Approximate values from a learned model for possibly hypothetical materials (not simulated directly)

Al0.9La0.1O0.879N0.414 glass by ML-r2SCAN with HSE06's shift (remark: a learned potential made the glass; this method failed a lab check) -> estimated E_Tauc 4.78 eV